| Crystal | Functional | Remark | Ideal work of separation [J m⁻²] |
|---|---|---|---|
| 2L-Pd$_{2}$TlSe$_{3}$ | ML-r²SCAN+rVV10 | this method failed a lab check | 0.526 |